Surrogate-model predictions for real and hypothetical materials:

[ML-r²SCAN] Y₂IrSc (C2/m): electrical resistivity times electron MFP = 25 ×10⁻¹⁶ Ω m²
[ML-r²SCAN+U shifted to the HSE06 gap] La₂CoRuO₆ (P2₁/c): RI at 589 nm = 2.6
[ML-r²SCAN] MgRhAg₂ (P4/mmm): interband contribution to ε2 at 1 eV = 20
[ML-HSE06] ordered Hf₀.₅Ti₀.₅O₂ (I4₁/a), point defect Hᵢ (remark: further charges may be stable): donor ionization energy (1+/0) = 1.2 eV